Compound  Theory  Remark  Conduction band step from β-Al0.5In0.25Ga1.25O3 to β-AlGaO3 [eV]
β-Al0.5In0.25Ga1.25O3/β-AlGaO3 on β-Al0.5Ga1.5O3(001)  an ML model of a dielectric-dependent hybrid+SOC  this method failed a lab check  0.77